Q: What does ML-r2SCAN give for 31.6Ta$_2$O$_5$-49.6SiO$_2$-18.8La$_2$O$_3$ glass (mol%) (remark: a learned potential made the glass)?
A: The formation energy is -3.16 eV/atom.

Q: What does ML-r²SCAN+D3 give for Si$_{20}$Ge$_7$S$_{73}$ glass (remark: a learned potential made the glass)?
A: The formation energy is -0.43 eV/atom.

Task: estimate the ML-r²SCAN+D3 result for Ge$_{20}$Si$_{12}$S$_{68}$ glass (remark: a learned potential made the glass).
Answer: formation energy -0.39 eV/atom

Task: estimate the ML-r²SCAN+D3 result for As$_{42}$Ga$_9$Te$_{32}$Se$_{17}$ glass (remark: a learned potential made the glass).
Answer: formation energy -0.02 eV/atom

Task: estimate the ML-r2SCAN result for Ge$_{0.81}$Sc$_{0.19}$O$_{0.972}$N$_{0.622}$ glass (remark: a learned potential made the glass).
Answer: formation energy -1.69 eV/atom

Q: What does ML-r²SCAN+D3 give for As$_{50}$Ga$_9$S$_{41}$ glass (remark: a learned potential made the glass)?
A: The formation energy is -0.12 eV/atom.

Task: estimate the ML-r²SCAN+D3 result for Si$_{18}$S$_{44}$Se$_{38}$ glass (remark: a learned potential made the glass).
Answer: formation energy -0.25 eV/atom

Q: What does ML-r²SCAN+D3 give for Ge$_{33}$Si$_7$Se$_{29}$Te$_{31}$ glass (remark: a learned potential made the glass)?
A: The formation energy is -0.07 eV/atom.

Q: What does ML-r2SCAN give for 69.7SiO$_2$-14.3Ta$_2$O$_5$-16MgO glass (mol%) (remark: a learned potential made the glass)?
A: The formation energy is -2.92 eV/atom.

Q: What does ML-r2SCAN give for amorphous La49Mg43Si8 oxide (remark: a learned potential made the glass)?
A: The formation energy is -3.21 eV/atom.

Q: What does ML-r²SCAN+D3 give for amorphous Sb27Te14Se59 (remark: a learned potential made the glass)?
A: The formation energy is -0.08 eV/atom.

Q: What does ML-r2SCAN give for amorphous Cu84Ta15La1 oxynitride with 28% N (remark: a learned potential made the glass)?
A: The formation energy is -1.43 eV/atom.

Task: estimate the ML-r²SCAN+D3 result for Ge$_{27}$Si$_{27}$Se$_{37}$Te$_9$ glass (remark: a learned potential made the glass).
Answer: formation energy -0.10 eV/atom

Task: estimate the ML-r2SCAN result for amorphous S75Sc25 oxide (remark: a learned potential made the glass).
Answer: formation energy -2.46 eV/atom

Task: estimate the ML-r2SCAN result for 49.3La$_2$O$_3$-50.7SiO$_2$ glass (mol%) (remark: a learned potential made the glass).
Answer: formation energy -3.47 eV/atom

Task: estimate the ML-r2SCAN result for 77SiO$_2$-23MgO glass (mol%) (remark: a learned potential made the glass).
Answer: formation energy -2.91 eV/atom

Q: What does ML-r2SCAN give for Mg$_{0.58}$Si$_{0.42}$O$_{1.179}$N$_{0.161}$ glass (remark: a learned potential made the glass)?
A: The formation energy is -2.68 eV/atom.

Q: What does ML-r2SCAN give for 31.9La$_2$O$_3$-44.4MgO-16.7TeO$_2$-6.9Ta$_2$O$_5$ glass (mol%) (remark: a learned potential made the glass)?
A: The formation energy is -3.03 eV/atom.

Task: estimate the ML-r²SCAN+D3 result for As$_6$Al$_6$S$_{88}$ glass (remark: a learned potential made the glass).
Answer: formation energy -0.09 eV/atom

Q: What does ML-r²SCAN+D3 give for Sn$_{31}$As$_{13}$Se$_{56}$ glass (remark: a learned potential made the glass)?
A: The formation energy is -0.21 eV/atom.

Task: estimate the ML-r²SCAN+D3 result for amorphous Sb17Ge16S67 (remark: a learned potential made the glass).
Answer: formation energy -0.22 eV/atom

Q: What does ML-r2SCAN give for 57SrO-43MgO glass (mol%) (remark: a learned potential made the glass)?
A: The formation energy is -2.74 eV/atom.

Q: What does ML-r²SCAN+D3 give for Ga$_{15}$Ge$_{15}$Se$_{56}$Te$_{14}$ glass (remark: a learned potential made the glass)?
A: The formation energy is -0.26 eV/atom.

Task: estimate the ML-r2SCAN result for 85.2Al$_2$O$_3$-14.8SrO glass (mol%) (remark: a learned potential made the glass).
Answer: formation energy -3.14 eV/atom